Throughout this document, values are a machine-learned model's estimates of what the named functional would produce, not calculations or measurements. Some random noise has been added.

The predicted segregation energy per dopant atom for substitutional Al at the Ir/Ge(001) interface (remark: an idealized interface), using ML-estimated r2SCAN meta-GGA, is -1.32 eV.
Density functional theory with ML-estimated HSE06 hybrid DFT puts the binding energy of the complex (neutral defects, positive means attraction) for a S_N-S_i pair in aluminum nitride (AlN) at about 3.05 eV.
The ML-estimated r2SCAN meta-GGA number for the interfacial work of separation of TiN(001) on WB(112) with C at a dose of 2.6e14 cm^-2 between them (remark: not checked against measurements) is about 0.8 J/m².
For a nearest-neighbor Ga_Zn–Zn_i pair in B4 zinc oxide, the Eb (> 0 is attractive) for neutral defects expected from ML-estimated HSE06 hybrid DFT is -0.5 eV.
For a complex of Ru substituting for Ge and interstitial vanadium in α-quartz GeO₂, ML-estimated HSE06 hybrid DFT gives the E_bind (neutral pair from neutral constituents, positive means attraction) as 5.5 eV.
In the case of WSi2(001) coated with In(101), with 9.7 atoms of N per square nanometre at the boundary (remark: this method has passed no lab check, and failed one on pairs that react), the impurity-modified work of separation from ML-estimated r²SCAN+rVV10 is 0.79 J/m².
As for K(110) in contact with Hf-terminated HfB2(0001) across an interface containing 1.17 ML of Si (remark: this method has passed no lab check, and failed one on pairs that react), the relaxed work of separation (impurity left on the energetically preferred surface) with ML-estimated r²SCAN+rVV10 comes out at 1.11 J/m².
Result for a defect pair of the titanium interstitial and the zinc interstitial (Ti_i–Zn_i) in diamond cubic Si, ML-estimated HSE06 hybrid DFT level, Eb (energy cost of separating the pair) for neutral defects: 0.7 eV.
Here the segregation energy for the N_Si substitutional defect at the a-Al2Ti2O7/Si(001) interface (remark: an idealized interface; a learned potential made the glass) is given by ML-estimated r2SCAN meta-GGA as -2.01 eV.
[ML-estimated HSE06 hybrid DFT] The binding energy (positive if they attract) (between neutral defects) for a defect pair of substitutional Nb and substitutional Pt in diamond cubic Si is about 1.8 eV.
What does ML-estimated r2SCAN meta-GGA give for the dopant segregation energy (positive if the dopant prefers the semiconductor interior to every interface site) of O at an interstitial site at an interface site in the LaCu2/Si(111) stack (remark: an idealized interface)? about -1.7 eV.
ML-estimated r2SCAN meta-GGA segregation energy (best interface site versus semiconductor bulk, negative values favour pile-up) for the TiSi2 (C54)/Ge(110) interface with P occupying one Ge site (remark: an idealized interface): -1.2 eV.
For Bi_Ga–Pd_Ga in CuAu-I ordered In0.5Ga0.5As (#115, compositionally ordered alloy), ML-estimated HSE06 hybrid DFT gives the association energy (energy released on pairing) for neutral pair from neutral constituents as 0.9 eV.
